ML estimates for possibly hypothetical materials (not first-principles results)

According to ML-r²SCAN, YScIr [R-3] has an intrinsic resistivity at 300 K of 175 uOhm cm.
According to ML-r²SCAN, InIr$_3$Te$_5$ [P2/m, no. 10] has an intrinsic resistivity at 300 K of 58 uOhm cm.
At the ML-r²SCAN level, CoMgSi$_4$ [R$\bar{3}$m, no. 166] shows an intrinsic resistivity at 300 K of 12.8 uOhm cm.
According to ML-r²SCAN, Ni$_2$TiFe [Fm$\bar{3}$m, no. 225] has an intrinsic resistivity at 300 K of 25.1 uOhm cm.
According to ML-r²SCAN, YbZnCu$_4$P$_6$ [F$\bar{4}$3m, no. 216] has an intrinsic resistivity at 300 K of 38.1 uOhm cm.
At the ML-r²SCAN level, BaLi3Ag2 [P6/mmm] shows an intrinsic resistivity at 300 K of 30.9 uOhm cm.
At the ML-GGA-PBEsol level, LaMnGe [P4/nmm] shows an intrinsic resistivity at 300 K of 152 uOhm cm.
At the ML-r²SCAN level, PrGa$_2$Si$_2$ [P$\bar{3}$m1, no. 164] shows an intrinsic resistivity at 300 K of 20.8 uOhm cm.
According to ML-r²SCAN, TbTa$_2$Si$_2$Pt$_5$Rh$_3$ [P4mm, no. 99] has an intrinsic resistivity at 300 K of 21.0 uOhm cm.
According to ML-r²SCAN, Cr$_4$Fe$_4$Ir$_3$Pd$_{10}$Ru [I4/mmm, no. 139] has an intrinsic resistivity at 300 K of 24.8 uOhm cm.
According to ML-GGA-PBEsol, Fe$_5$SiN$_6$ [C2, no. 5] has an intrinsic resistivity at 300 K of 98 uOhm cm.
According to ML-r²SCAN, W$_2$Rh$_9$Ga [Pc, no. 7] has an intrinsic resistivity at 300 K of 33.2 uOhm cm.